Surrogate-model predictions (not calculations).

Calculations on amorphous Ga63La29Al8 oxide with ML-r2SCAN+rVV10 (remark: a learned potential made the glass) yield a mass per unit volume of 5.38 g/cm^3. Calculations on Zr–As–Se glass (78 at.% Zr, 13 at.% As and 9 at.% Se) with ML-r2SCAN+rVV10 (remark: a learned potential made the glass) yield a mass per unit volume of 6.48 g/cm^3. Calculations on Si-B-O-N glass (cation ratio Si:B = 86:14, N/(N+O) = 0.68) with ML-r2SCAN+rVV10 (remark: a learned potential made the glass) yield a mass per unit volume of 2.77 g/cm^3. With ML-r2SCAN+rVV10, we obtain for tin indium zinc oxide glass (Sn₀.₆₆In₀.₂₆Zn₀.₀₈O₁.₇₉) (remark: a learned potential made the glass) a mass per unit volume of 6.62 g/cm^3. Calculations on amorphous Si42B36In22 oxide with ML-r2SCAN+rVV10 (remark: a learned potential made the glass) yield a mass per unit volume of 3.15 g/cm^3. Calculations on amorphous Y52Al48 oxide with ML-r2SCAN+rVV10 (remark: a learned potential made the glass) yield a mass per unit volume of 4.29 g/cm^3. With ML-r2SCAN+rVV10, we obtain for TaTiOx glass (Ta:Ti = 84:16) (remark: a learned potential made the glass) a mass per unit volume of 7.07 g/cm^3. With ML-r2SCAN+rVV10, we obtain for TaLaOx glass (Ta:La = 92:8) (remark: a learned potential made the glass) a mass per unit volume of 7.45 g/cm^3. Calculations on glassy W–Al–Nb (80 at.% W, 17 at.% Al and 3 at.% Nb) with ML-r2SCAN (remark: a learned potential made the glass) yield a mass per unit volume of 15.88 g/cm^3. With ML-r2SCAN+rVV10, we obtain for TaZrTeOx glass (Ta:Zr:Te = 78:14:8) (remark: a learned potential made the glass) a mass per unit volume of 7.15 g/cm^3. With ML-r2SCAN+rVV10, we obtain for titanium hafnium oxide glass (Ti₀.₈₉Hf₀.₁₁O₂) (remark: a learned potential made the glass) a mass per unit volume of 4.62 g/cm^3. With ML-r2SCAN+rVV10, we obtain for amorphous Sb34As8Ge6Se52 (remark: a learned potential made the glass) a mass per unit volume of 5.10 g/cm^3. With ML-r2SCAN+rVV10, we obtain for TaSiOx glass (Ta:Si = 52:48) (remark: a learned potential made the glass) a mass per unit volume of 5.01 g/cm^3. Calculations on TaBaHfOx glass (Ta:Ba:Hf = 84:12:4) with ML-r2SCAN+rVV10 (remark: a learned potential made the glass) yield a mass per unit volume of 7.42 g/cm^3. With ML-r2SCAN+rVV10, we obtain for ZnHfOx glass (Zn:Hf = 76:24) (remark: a learned potential made the glass) a mass per unit volume of 6.77 g/cm^3. Calculations on amorphous La57Ta24Al19 oxide with ML-r2SCAN+rVV10 (remark: a learned potential made the glass) yield a mass per unit volume of 6.40 g/cm^3. Calculations on Al–Te–Se glass (6 at.% Al, 66 at.% Te and 28 at.% Se) with ML-r2SCAN+rVV10 (remark: a learned potential made the glass) yield a mass per unit volume of 5.27 g/cm^3. Calculations on Ga–Te–Se glass (40 at.% Ga, 35 at.% Te and 25 at.% Se) with ML-r2SCAN+rVV10 (remark: a learned potential made the glass) yield a mass per unit volume of 5.12 g/cm^3. With ML-r2SCAN, we obtain for glassy CoZr (atomic ratio Co:Zr = 75:25) (remark: a learned potential made the glass) a mass per unit volume of 8.18 g/cm^3. Calculations on BZnTiOx glass (B:Zn:Ti = 48:40:12) with ML-r2SCAN+rVV10 (remark: a learned potential made the glass) yield a mass per unit volume of 3.68 g/cm^3. Calculations on glassy Cu–Nb–P (75 at.% Cu, 12 at.% Nb and 13 at.% P) with ML-r2SCAN (remark: a learned potential made the glass) yield a mass per unit volume of 8.22 g/cm^3. With ML-r2SCAN+rVV10, we obtain for amorphous Ge48Ga4Te48 (remark: a learned potential made the glass) a mass per unit volume of 5.49 g/cm^3. With ML-r2SCAN, we obtain for amorphous Co65Zr17Fe18 (remark: a learned potential made the glass) a mass per unit volume of 8.17 g/cm^3. With ML-r2SCAN+rVV10, we obtain for ZrSrTiOx glass (Zr:Sr:Ti = 83:9:8) (remark: a learned potential made the glass) a mass per unit volume of 5.27 g/cm^3.